Estimates, from a fitted model

For each compound: ML-estimated band-gap energy [eV]; ML-estimated formation enthalpy [eV/atom]; ML-estimated coefficient of thermal conductivity [W/(m K)]; ML-estimated coefficient of linear thermal expansion [10⁻⁶/K]; ML-estimated static permittivity
Cs₀.₀₃Rb₀.₉₇YS₂ (R3̄m) | 4.00 -2.16 2.87 15.3 10
RbBiSe6 | 1.22 -0.41 0.50 23.2 18
B₅BaO₉Rb | 4.28 -2.77 2.60 18.2 6.2
Rb₂Pb₃S₄ | 1.78 -0.80 0.81 23.1 20
Rb₂Nb₀.₈V₃.₂O₁₁ | 2.45 -2.48 1.47 12.8 15
Sr₂FeOsO₆ | 1.14 -2.29 3.82 9.2 26
C₂H₇B₂.₈₅In₀.₁₅S | 4.57 -0.23 3.37 26.0 4.9
Ga2HgBr4 | 3.02 -0.90 0.79 27.8 10
As₄Se₅ | 1.89 -0.15 1.25 27.5 12
PbH₅CI₂.₃₅Br₀.₆₅N₂ | 2.22 -0.35 0.84 27.3 9
Ce₃Nb₀.₉Ta₀.₁O₇ | 2.72 -3.59 1.21 10.7 26
Cd₃Bi₂O₂Cl₄.₈I₃.₂ | 2.62 -1.08 0.461 21.3 16
ZnLiBS3 | 3.72 -0.97 3.31 10.8 8
RbAgZrTe3 | 0.54 -0.91 0.53 22.5 32
Y₂H₂CO₂ | 2.80 -2.08 2.94 10.2 14
KIn₀.₉₆Fe₀.₀₄O₂ (R3̄m) | 3.25 -1.86 4.43 13.7 11
Ge₂H₆Se | 4.23 0.03 3.99 24.2 5.7
CuH₂Pd₂Se₂S₂ | 1.21 -0.26 2.71 11.9 11
WSe₀.₀₈S₁.₉₂ | 2.04 -0.88 76 7.2 11
GaGeS₃ | 2.59 -0.68 2.54 11.1 11
Co₁₂Ge₁₇(B₄O₂₉)₂ | 3.55 -1.94 3.37 8.7 9
Ca3Nd2(PS4)4 | 3.01 -1.31 1.11 13.4 11
BaCoO₂.₂₅S₀.₂₅ | 1.65 -2.18 1.72 12.4 14
Y3HoO6 | 5.47 -3.93 7.5 8.4 12